However they are worded, all statements below give machine-learned estimates of the named method's results, not calculations or measurements. Some random noise has been added.

Question: For amorphous La0.6Al0.4O1.5 on Ge(001) with interstitial Na at the interface (remark: an idealized interface; a learned potential made the glass), what is the interface segregation energy in estimated r2SCAN? Answer: -2.5 eV.
For the pair binding strength (energy by which the neutral pair lies below its separate neutral constituents) for bixbyite Y2O3 containing the Si_O substitutional defect and an extra Sc atom between lattice sites as nearest neighbours, the estimated HSE06 value is 3.7 eV.
In the estimated HSE06 description of an interstitial Zr atom trapped by a complex of one vacancy and four As on adjoining lattice sites in silicon, the sequential binding energy (energy with which the preformed neutral cluster holds one further neutral interstitial) is 1.6 eV.
In the estimated r2SCAN description of Pd(111) on Nb2O5(111) (B-type pentoxide structure) with F at 3/4 monolayer coverage where the two meet (remark: not checked against measurements), the relaxed separation work (lower of the values for leaving the impurity on the film or on the substrate) is 0.7 J/m².
Turning to matlockite-type LaOCl(001) coated with Nb(110), with 3.0 Al atoms per square nanometre at the boundary (remark: this method failed a lab check: a work of adhesion's change between two substrates), the estimated r2SCAN+rVV10 relaxed work of separation (impurity left on the energetically preferred surface) amounts to 0.5 J/m².
Based on estimated HSE06, the pair binding strength (energy by which the neutral pair lies below its separate neutral constituents) for interstitial Sc in the first coordination shell of the B interstitial in InGaAs2 is estimated at about 1.8 eV.
This section concerns F occupying one Sb site and the Cr-on-Ga substitution on neighbouring sites in GaSb, whose pair dissociation energy (energy needed to split the neutral pair into isolated neutral defects) in estimated HSE06 is 0.8 eV.
At the estimated HSE06 level, the neutral-interstitial binding energy for a complex of one vacancy and four Zn on adjoining lattice sites in germanium after capturing the W interstitial is about 2.83 eV.
In the case of germanium containing interstitial N attached to a dopant-vacancy complex of composition C2V (remark: all defects neutral), the stepwise interstitial binding energy from estimated HSE06 is about 3.78 eV.
According to estimated HSE06, the pair dissociation energy (energy needed to split the neutral pair into isolated neutral defects) for the B interstitial immediately neighbouring a single Al interstitial in zinc-blende CdTe equals 2.3 eV.
System: the Zn/Ge(001) heterointerface hosting substitutional C (remark: an idealized interface); functional: estimated r2SCAN; segregation energy per dopant atom: -0.59 eV.
Note that the estimated HSE06 neutral binding energy (referenced to the two isolated neutral defects, positive if pairing is favoured) for vanadium at an interstitial site in the first coordination shell of the C_Si substitutional defect in SiGe, ordered as zinc blende (the real alloy is random) is about 1.05 eV.
For a system consisting of the Ru(0001)/rock salt-type TaN(001) boundary decorated with H impurities at 2.1e14 cm⁻² (remark: not checked against measurements), the estimated r2SCAN work of separation after relaxation is 2.99 J/m2.
For reference, the estimated HSE06 defect-defect binding energy for W on the B sublattice paired with the Zr_B substitutional defect at nearest-neighbour distance in cubic BN (remark: all defects neutral) is about 0.33 eV.
Estimated HSE06 puts the binding energy (drop in energy from two distant neutral defects to one neutral pair) for a vacant N site paired with interstitial Au at nearest-neighbour distance in wurtzite AlN at 6.9 eV.
